* La2HfAl (C2/m): ML-r2SCAN elastic constant (C13) 26 GPa
* triclinic magnesium lead oxide MgPb2O5 (P-1, triclinic), (01-1) surface plane: ML-r2SCAN estimated gap at face 0.56 eV